Values estimated by a neural network for known or invented materials.

When HoPtGa in Pnma is calculated with ML-r2SCAN meta-GGA, the electron-phonon resistivity at 300 K is 34.5 micro-ohm cm.
When the Sn$_{6}$GeO$_{8}$(21$\bar{3}$0) surface in P6$_{3}$mc (from the bulk band edges) is calculated with ML-r2SCAN meta-GGA, the ionization energy is 5.38 eV.
We ran ML-r2SCAN+rVV10 with HSE06 band edges on ZnSnSb$_{2}$ (101)/hexagonal MoTe$_{2}$ (0001), coincidence cell 2 and found that its valence band offset ΔE$_{v}$ (positive if lower in MoTe$_{2}$) is 0.74 eV.
When Mg$_{3}$MoS$_{3}$O$_{9}$ in I2$_{1}$3 is calculated with ML-r2SCAN+rVV10, the electron effective mass m* is 9.2 m_0.
When cubic LaAlO$_{3}$ (110) with a ZrB$_{2}$ (10$\bar{1}$1) overlayer is calculated with ML-r2SCAN+rVV10 with HSE06 band edges (remark: this method failed a lab check), the electron injection barrier is 0.83 eV.
When amorphous SiO2/HfO2 with an oxide layer of 50% Dy and 50% Rb is calculated with ML-r2SCAN meta-GGA (remark: a learned potential made the glass; this method failed a lab check; the HfO2 is largely crystalline), the Vth change is -1.199 V.
We ran ML-r2SCAN meta-GGA on MgMnSnS$_{4}$ in Imma and found that its estimated bandgap is 0.05 eV.
When Cd$_{3}$ZnCa$_{2}$S$_{6}$ in I$\bar{4}$2d is calculated with ML-r2SCAN+rVV10, the shear modulus G is 12.1 GPa.